Task: estimate the ML-r²SCAN result for the (010) surface plane of orthorhombic La3Nb9Ru13Pt3 [Cmcm, No. 63].
Answer: surface energy per unit area 1.45 J/m^2

Q: What does ML-r²SCAN give for the (100) surface plane of orthorhombic perovskite SrPuO3?
A: The surface energy per unit area is 1.04 J/m^2.